Task: estimate the ML-r2SCAN result for La2Sc4Nb3N9 (P21/m).
Answer: formation energy from the elements -1.7 eV/atom